Machine-learning estimates, not calculations

formula	method	remark	work of separation [J/m²]
Sb2TeSe2(0001)/GaGeTe(0001) interface	ML-estimated r²SCAN+rVV10	-	0.28
Pd3Sn(111)/Cr(100) interface	ML-estimated r²SCAN+rVV10	-	3.12
α-cristobalite-structured SiO2(111) covered by Ni(001)	ML-estimated r²SCAN+rVV10	this method failed a lab check: a work of adhesion's change between two substrates	1.09
Nb2AlC(0001)/NdGaO3(110) interface	ML-estimated r²SCAN+rVV10	this method failed a lab check: work of separation	2.78
P6/mmm ThNi2(10-11) on P4/nmm CuMnAs(001)	ML-estimated r²SCAN+rVV10	-	3.17
SrNbO3(010)/cubic GeTe(100) interface	ML-estimated r²SCAN+rVV10	this method failed a lab check: work of separation	1.25
PdSb2(100)/KO(010) interface	ML-estimated r²SCAN+rVV10	this method failed a lab check: work of separation	0.49
P63/mmc Ru(10-10) on Pnma GeSe(001)	ML-estimated r²SCAN+rVV10	this method failed a lab check: work of separation	2.7